Calculated results with some random noise added

Formula	Symmetry	System	Method	Remark	Result
iridium	Fm-3m, no. 225	Ir-vacancy-assisted migration of Ir-site Au, fcc	approximate r2SCAN	-	E_mig for 3D diffusion 2.71 eV
tin(IV) oxide	P4₂/mnm, no. 136	diffusion of interstitial La, rutile, q=+3	approximate r2SCAN	The lowest form's or the saddle's largest moves, in the smaller cell and then in HSE06, add up to over 0.8 Å, so HSE06's value is less sure	E_mig for 3D diffusion 2.21 eV
Sc2O3	Ia-3	In migration by the interstitial mechanism, bixbyite, charge +3	approximate r2SCAN	-	E_mig for 3D diffusion 1.17 eV
aluminium nitride	P6₃mc, no. 186	diffusion of interstitial La, wurtzite, q=+3	approximate HSE06	In r2SCAN a form with the displaced host atom further from the guest, or the host further rearranged, lies up to 1.0 eV below the lowest compact form	2D migration barrier in the (0 0 1) plane 1.72 eV
gallium sesquioxide	C2/m, no. 12	O-vacancy-assisted migration of O-site Cl, β-phase, q=+1	approximate HSE06	-	[0 1 0] migration barrier 3.99 eV
calcium difluoride	Fm-3m, no. 225	Ca-vacancy-assisted migration of Ca-site Cd, fluorite-type, q=-2	approximate r2SCAN	-	E_mig for 3D diffusion 1.92 eV
SnO	P4/nmm	F migration by the vacancy mechanism, tetragonal, on O's site, paired with a vacancy of O, charge +1	approximate HSE06	-	2D migration barrier in the (0 0 1) plane 1.55 eV
germanium	Fd-3m, no. 227	diffusion of interstitial He, diamond-cubic, q=0	approximate HSE06	-	E_mig for 3D diffusion 0.48 eV